At the ML-r2SCAN level, ZnSnWO6 (P312, #149) shows an electronic contribution to the dielectric constant from r2SCAN of 4.89.
According to ML-r2SCAN and r2SCAN+rVV10, RbScZnTe3 (Cmcm, #63) has an electronic dielectric constant of 7.05.
At the ML-HSE06 level, NaFeAs2O7 (P21/c, #14) shows an electronic dielectric constant of 3.19.
According to ML-HSE06, Cu2BeSiSe4 (P21/m, #11) has an electronic dielectric constant of 6.74.
According to ML-HSE06, CH3CuO3 (Cm, #8) has an electronic dielectric constant of 2.70.
At the ML-HSE06 level, KNaSmTaO5 (P4/nmm, #129) shows an electronic dielectric constant of 3.12.
At the ML-r2SCAN level, silver aluminum telluride (Pmc21, #26) shows an electronic contribution to the dielectric constant from r2SCAN of 7.66.
At the ML-r2SCAN level, Ga2GeO5 (R-3m, #166) shows an electronic dielectric constant of 3.59.